Output of a DFT surrogate for real and hypothetical materials.

[ML-r²SCAN+rVV10 with HSE06 band edges] HfSiS/1L PdSe₂ junction (remark: this method failed a lab check): electron barrier = 1.02 eV
[ML-r²SCAN+rVV10 with HSE06 band edges] monolayer WSSe (Se side down) on PdTe2 (remark: this method failed a lab check): electron barrier = 1.37 eV
[ML-r²SCAN+rVV10 with HSE06 band edges] NbS₂/1L WSe₂ junction (remark: this method failed a lab check): electron barrier = 1.92 eV
[ML-r²SCAN+rVV10 with HSE06 band edges] monolayer PtS2 on Sb(01-12) (remark: this method failed a lab check): electron barrier = 0.62 eV
[ML-r²SCAN+rVV10 with HSE06 band edges] monolayer SnO on Al(110) (remark: this method failed a lab check): electron barrier = 1.63 eV
[ML-r²SCAN+rVV10 with HSE06 band edges] IrTe₂/1L WSi₂N₄ junction (remark: this method failed a lab check): electron barrier = 1.99 eV
[ML-r²SCAN+rVV10 with HSE06 band edges] Td-WTe₂/1L WSi₂N₄ junction (remark: this method failed a lab check): electron barrier = 1.58 eV
[ML-r²SCAN+rVV10 with HSE06 band edges] monolayer SnSe2 on TaSe2 (remark: this method failed a lab check): electron barrier = 0.52 eV
[ML-r²SCAN+rVV10 with HSE06 band edges] Cu₃Au(111)/1L WSi₂N₄ junction (remark: this method failed a lab check): electron barrier = 1.38 eV
[ML-r²SCAN+rVV10 with HSE06 band edges] monolayer GaSe on Nb(110) (remark: this method failed a lab check): electron barrier = 1.47 eV
[ML-r²SCAN+rVV10 with HSE06 band edges] Ti₃C₂Cl₂/1L SnSe junction (remark: this method failed a lab check): electron barrier = 1.31 eV
[ML-r²SCAN+rVV10 with HSE06 band edges] ZrSiSe/1L PdS₂ junction (remark: this method failed a lab check): electron barrier = 0.92 eV
[ML-r²SCAN+rVV10 with HSE06 band edges] ZrC(100)/1L SnSe₂ junction (remark: this method failed a lab check): electron barrier = 0.02 eV
[ML-r²SCAN+rVV10 with HSE06 band edges] Sn(101)/1L WSi₂N₄ junction (remark: this method failed a lab check): electron barrier = 1.09 eV
[ML-r²SCAN+rVV10 with HSE06 band edges] monolayer PdS2 on Os(10-10) (remark: this method failed a lab check): electron barrier = 1.02 eV
[ML-r²SCAN+rVV10 with HSE06 band edges] As(0001)/1L α-In₂Se₃ (octahedral In down) junction (remark: this method failed a lab check): electron barrier = -0.32 eV
[ML-r²SCAN+rVV10 with HSE06 band edges] Au(111)/1L HfSe₂ junction (remark: this method failed a lab check): electron barrier = 0.25 eV
[ML-r²SCAN+rVV10 with HSE06 band edges] RuO₂(110)/1L SnSe₂ junction (remark: this method failed a lab check): electron barrier = 0.43 eV
[ML-r²SCAN+rVV10 with HSE06 band edges] monolayer MoS2 on VS2 (remark: this method failed a lab check): electron barrier = 1.34 eV
[ML-r²SCAN+rVV10 with HSE06 band edges] Au(111)/1L BiOI junction (remark: this method failed a lab check): electron barrier = -0.23 eV
[ML-r²SCAN+rVV10 with HSE06 band edges] monolayer SnS on Ni(111) (remark: this method failed a lab check): electron barrier = 0.77 eV
[ML-r²SCAN+rVV10 with HSE06 band edges] ZrC(100)/1L SnS junction (remark: this method failed a lab check): electron barrier = 1.19 eV
[ML-r²SCAN+rVV10 with HSE06 band edges] monolayer SnSe2 on RhTe2 (remark: this method failed a lab check): electron barrier = 0.17 eV
[ML-r²SCAN+rVV10 with HSE06 band edges] monolayer ZrS2 on Ta2Se (remark: this method failed a lab check): electron barrier = 0.26 eV
[ML-r²SCAN+rVV10 with HSE06 band edges] Ag(111)/1L GaSe junction (remark: this method failed a lab check): electron barrier = 0.59 eV
[ML-r²SCAN+rVV10 with HSE06 band edges] NiSi₂(111)/1L GeSe junction (remark: this method failed a lab check): electron barrier = 1.02 eV
[ML-r²SCAN+rVV10 with HSE06 band edges] IrO₂(110)/1L WSSe (S side down) junction (remark: this method failed a lab check): electron barrier = 1.41 eV
[ML-r²SCAN+rVV10 with HSE06 band edges] monolayer BiOBr on Sn(100) (remark: this method failed a lab check): electron barrier = -0.33 eV
[ML-r²SCAN+rVV10 with HSE06 band edges] VN(100)/1L SnS₂ junction (remark: this method failed a lab check): electron barrier = 0.14 eV
[ML-r²SCAN+rVV10 with HSE06 band edges] Ni(111)/1L SnS₂ junction (remark: this method failed a lab check): electron barrier = 0.33 eV
[ML-r²SCAN+rVV10 with HSE06 band edges] VSe₂/1L h-BN junction (remark: this method failed a lab check): electron barrier = 3.90 eV
[ML-r²SCAN+rVV10 with HSE06 band edges] monolayer PtSe2 on Ag(110) (remark: this method failed a lab check): electron barrier = 0.70 eV